Provenance: each value below was estimated by a machine-learned model emulating the named method, and none was calculated or measured. Some random noise has been added.

ML-predicted r2SCAN dopant segregation energy (positive if the dopant prefers the semiconductor interior to every interface site) for Pt at an interstitial site where amorphous Sc0.9Al0.1O1.5 meets Si(001) (remark: an idealized interface; a learned potential made the glass): about -0.7 eV.
Estimated best-site segregation energy for the As_Si substitutional defect sitting between the MoN film and the Si(110) surface (remark: an idealized interface) (ML-predicted r2SCAN): about -0.9 eV.
Question: For substitutional Si on the Te site adjacent to an extra Fe atom between lattice sites in CdTe (remark: all defects neutral), what is the pairwise binding energy in ML-predicted HSE06? Answer: 2.45 eV.
The value we adopt for the ML-predicted HSE06 defect binding energy (pair and separate parts all uncharged, positive means bound) of Ni occupying one Ge site paired with the C interstitial at nearest-neighbour distance in SiGe, ordered as zinc blende (the real alloy is random) is 2.4 eV.
For a pair of adjacent defects in bulk 2H-WS2 comprising N occupying one S site and the Se_S substitutional defect, the binding energy (drop in energy from two distant neutral defects to one neutral pair) at the ML-predicted HSE06 level of theory is 0.95 eV.
When a pair of adjacent defects in bulk 2H-MoS2 comprising the C interstitial and an interstitial vanadium atom is treated with ML-predicted HSE06, the pair binding strength (energy by which the neutral pair lies below its separate neutral constituents) is 1.1 eV.
Next is the first-neighbour pair formed by interstitial Pd and Zn on the Al sublattice in AlAs (F-43m) (remark: all defects neutral), where ML-predicted HSE06 puts the pair binding energy at about 1.7 eV.
Evaluating the interfacial work of separation (both surfaces relaxed, impurity retained by the one that binds it more strongly) for W(110) in contact with rock salt-type HfN(110) across an interface containing 4.6 H atoms per square nanometre (remark: not checked against measurements) with ML-predicted r2SCAN gives 2.7 J/m².
